Predictions of a model fitted to DFT for materials that may not exist (not calculations)

crystal, symmetry, case, method, result
Li4BaP2, R-3m, (10-110) surface, ML-r2SCAN meta-GGA, ionization potential 3.21 eV
rhombohedral Pd3Se2 (palladium selenide), R32, -, ML-PBEsol+SOC, bulk resistivity at room temperature 23.4 μΩ cm